# Machine-learning estimates for known or invented materials (not calculations)

crystal & space group & case & theory & ionization energy [eV] \\
\hline
Ba4Ga2O7 & P2_1/c & (001) slab, from the bulk band edges & ML-r2SCAN meta-GGA & 4.3 \\
C16H18ClNO2S & P-1 & (010) slab, from the bulk band edges & ML-r2SCAN+rVV10 & 5.4 \\
MgSc2VSe6 & P-1 & (012) slab, from the bulk band edges & ML-r2SCAN meta-GGA & 5.7 \\
La5Ce2AsO10 & P1 & (11-1) slab, from the bulk band edges & ML-r2SCAN meta-GGA & 3.5 \\
Mg3Fe2O6 & I4/mmm & (001) slab, from the bulk band edges & ML-HSE06 hybrid DFT & 6.0 \\
AgBiCu2F8 & I422 & (101) slab, from the bulk band edges & ML-r2SCAN meta-GGA & 6.5 \\
Zn2Pd(AsO4)2 & C2/m & (001) slab, from the bulk band edges & ML-r2SCAN meta-GGA & 6.9 \\
C4H4N2OS & P21/c & (010) surface, from the bulk band edges & ML-r2SCAN meta-GGA & 5.7 \\
BaSrSiSe4 & P2_1/m & (001) slab, from the bulk band edges & ML-HSE06 hybrid DFT & 4.2 \\
Li2GeF6 & P42/mnm & (110) surface, from the bulk band edges & ML-HSE06 hybrid DFT & 11.7 \\
Ba2SiO3Cl2 & I4/m & (310) surface, from the bulk band edges & ML-r2SCAN meta-GGA & 6.3 \\
CaGe7P12 & R-3 & (11-20) slab, from the bulk band edges & ML-r2SCAN meta-GGA & 5.0 \\
Fr2NaGaF6 & R-3m & (01-12) surface, from the bulk band edges & ML-r2SCAN meta-GGA & 6.9 \\
PbCrTeO6 & C2 & (20-3) slab, from the bulk band edges & ML-HSE06 hybrid DFT & 7.0 \\
Cd2Ga2Sn2Te2Se5 & Cmc21 & (110) surface, from the bulk band edges & ML-r2SCAN+rVV10 & 5.3 \\
CuMnSbO6 & P4_2nm & (110) slab, from the bulk band edges & ML-r2SCAN+U & 7.4 \\
Rb2S & Fm-3m & (100) surface, from the bulk band edges & ML-r2SCAN+rVV10 & 2.9 \\
Y2IrO6 & P4_2/mnm & (110) slab, from the bulk band edges & ML-r2SCAN meta-GGA & 6.4 \\
B2SbP & I-42d & (001) slab, from the bulk band edges & ML-r2SCAN meta-GGA & 5.0 \\
S & R-3 & (11-20) surface, from the bulk band edges & ML-r2SCAN+rVV10 & 5.8 \\
Rb2KZrTeBrF4 & I4mm & (110) slab, from the bulk band edges & ML-r2SCAN meta-GGA & 4.9 \\
Ca2NiN2 & I4/mmm & (101) slab, from the bulk band edges & ML-r2SCAN meta-GGA & 2.4 \\
CuAuF5 & P-1 & (001) surface, from the bulk band edges & ML-r2SCAN meta-GGA & 7.9 \\
SiIrS & P2_1/c & (100) slab, from the bulk band edges & ML-r2SCAN meta-GGA & 5.7 \\